According to ML-r²SCAN+rVV10, Hf7Ge3At7N11 [C2/m] has a hole mass of 0.61 m_0.